Estimates, from a fitted model

Q: What is the ML-estimated band gap of RbCu$_2$BiSe$_{0.12}$S$_{2.88}$?
A: 1.2 electron volts. Q: What is the ML-estimated band gap of Ga$_3$As$_2$Sb?
A: 1.9 electron volts. Q: What is the ML-estimated band gap of Rb$_2$Pd$_3$S$_4$?
A: 0.9 electron volts. Q: What is the ML-estimated band gap of CsRbGeS$_3$?
A: 2.8 electron volts. Q: What is the ML-estimated band gap of Al$_{3.89}$C$_{2.9}$N$_{0.1}$?
A: 2.2 electron volts. Q: What is the ML-estimated band gap of BaPdCl$_{3.76}$F$_{0.24}$O$_{12}$?
A: 1.6 electron volts. Q: What is the ML-estimated band gap of Sr2Pr0.15Sm0.85NbO6?
A: 3.3 electron volts. Q: What is the ML-estimated band gap of Mg$_2$InAgSe$_4$ (I-42m)?
A: 2.3 electron volts.